Estimates from a network trained on simulations for possibly hypothetical materials.

* Sb2SiO5 (Cmc21): ML-r2SCAN+rVV10 average electron effective mass 0.76 mₑ